These calculated values have been blurred a little, so none is exact

* wurtzite GaN, Li on Ga's site next to Zn on Ga's site: approximate HSE06 (remark: the host may rearrange around Li_Ga–Zn_Ga(0)) transition level above valence band (0/-1) 0.87 eV
* cubic Y2O3 (Ia-3), nearest-neighbor pair of substitutional Ge on the Y sublattice and Ca at an Y site: approximate HSE06 0/-2 charge-state transition energy above the VBM 4.17 eV
* rutile GeO2, Sb at a Ge site next to a missing O atom: approximate HSE06 ε(+3/+1) above the valence band maximum 1.39 eV
* wurtzite ZnO (P63mc), Ag on Zn's site next to a vacancy of O: approximate HSE06 position of the +2/+1 level above the VBM -0.08 eV
* molybdenite (MoS2) (P63/mmc), nearest-neighbor pair of Nb on the Mo site and a N atom occupying a S site: approximate HSE06 -1/-2 charge-state transition energy above the VBM 1.22 eV
* MgO (Fm-3m), nearest-neighbour pair of the Na-on-Mg substitution and Ti substituting for Mg: approximate HSE06 0/-1 ionization level above the VBM 5.7 eV
* zinc-blende SiGe, Sb atom occupying a Si site next to a vacancy on the Si site, an ordered alloy: approximate HSE06 (remark: Sb_Si–v_Si(+1) can rearrange into a lower defect; Sb_Si–v_Si(0) can rearrange into a lower defect; Sb_Si–v_Si can rearrange into a lower defect) +1/0 level relative to the VBM 0.48 eV
* α-quartz SiO2, Ge on Si's site next to Sn on Si's site: approximate HSE06 (remark: the host may rearrange around Ge_Si–Sn_Si(-2); a lower state of Ge_Si–Sn_Si(-2) may be missing) ε(-1/-2) − E_V 6.58 eV
* silicon, Zn on Si's site next to interstitial Li: approximate HSE06 thermodynamic 0/-1 level above the valence band 0.19 eV
* monoclinic HfO2 (P21/c), substitutional Si on the Hf site as a nearest neighbour of substitutional W on the Hf site: approximate HSE06 energy of the +2/+1 transition above the valence band top 3.24 eV
* HfZrO4 (Pc), one La atom in place of a host Hf atom with Sc substituting for Hf as its nearest neighbour, an ordered alloy: approximate HSE06 (remark: the host may rearrange around La_Hf–Sc_Hf(+1); the host may rearrange around La_Hf–Sc_Hf(0)) +1/0 level, VBM-referenced 0.65 eV
* zircon-type HfSiO4, La_Hf substitution next to the O vacancy: approximate HSE06 (-1/-2) level measured from the valence band maximum 6.67 eV
* InGaZnO4 (P2/m), V_O defect next to the Ga-on-Zn substitution, an ordered alloy: approximate HSE06 ε(+3/+1) − E_V 3.08 eV
* 4H-SiC, 1NN complex of a single Si atom replacing C with a single Sc atom replacing Si: approximate HSE06 0/-1 ionization level above the VBM 1.42 eV
* 2H-WSe2, complex of substitutional Re on the W site and substitutional P on the Se site at nearest-neighbour separation: approximate HSE06 (remark: at or just beyond a band edge in HSE06) transition level for 0/-1 relative to the VBM 2.02 eV